Machine-learning estimates, not calculations

β-Co(100)/InTaO4(010) was studied in estimated r²SCAN+rVV10 (remark: this method failed a lab check: work of separation), where its ideal work of separation equals 1.67 J m-2.